F-43m ZnS(110) on Pnnm FeAs2(010) by ML-r²SCAN+rVV10 → interface dipole 0.0 eV